Rough figures, taken from calculations and perturbed at random.

Method: approximate PBE0; property: Eb for (Ca_Al-Mg_Al)⁻ formed from Ca_Al⁰ + Mg_Al⁻ (positive if bound); structure: Ca on Al's site next to Mg on Al's site in wurtzite AlN (P63mc); value: 0.1 eV.
In the case of a vertical Cu2WS4/GaGeTe heterostructure of monolayers, the barrier height for electrons going from GaGeTe to Cu2WS4 from approximate r2SCAN+rVV10 with HSE06 band edges is 0.18 eV.
The approximate DFT (r2SCAN) data give the lowest energy found at a separation of 4.98 Å relative to the nearest-neighbor pair (charge state 0) for the C-W pair (C_O–W_Hf) in monoclinic HfO2 (P21/c) (remark: C_O–W_Hf can rearrange into a lower defect) as 3.7 eV.
With exchange and correlation described by approximate hybrid DFT (HSE06), the ε(2−/4−) − Ev for Ge on Y's site next to a vacancy of Y in cubic Y2O3 (Ia-3) (remark: Ge_Y–v_Y(-4) may not be converged) is about 5.0 eV.
With the approximate DFT (r2SCAN) functional, the E_seg per defect for a Σ27(552) Mo GB with C_i in cavity 1 works out to about -2.16 eV.
Our approximate hybrid DFT (HSE06) estimate of the Eb for neutral pair from neutral constituents (positive if bound) for the Te-Te pair (Te_Si–Te_Si) in diamond cubic Si (Fd-3m) is 1.20 eV.
For the Al-H pair (Al_Ga–H_i) in monoclinic GaInO4Zn (P2/m, an ordered alloy), approximate hybrid DFT (HSE06) gives the Eb for neutral pair from neutral constituents (positive if bound) as 0.3 eV.
The entry for Bi in place of As or P at the interface of In0.5Ga0.5P on GaAs(001) (1.56×10¹⁴ per cm²) records the approximate DFT (r2SCAN) impurity segregation energy (interface minus bulk GaAs) as -0.03 eV.
Applied to the S-O pair (S_O–O_i) in monoclinic HfO2 (P21/c) (remark: S_O–O_i(+2) has rearranged away from the named sites; S_O–O_i(0) has rearranged away from the named sites), approximate hybrid DFT (HSE06) gives the Ec − ε(2+/0) as 2.55 eV.
Method: approximate r2SCAN (Ansatz, unrelaxed, cells: 2); property: impurity segregation energy from the bulk; structure: the phosphorus dopant replacing silicon at site 8 of atomic plane 5 (coordinated by 4 Si) at the interface between silicon and amorphous Ti0.50Si0.50, wide sample 1; value: -0.15 eV.
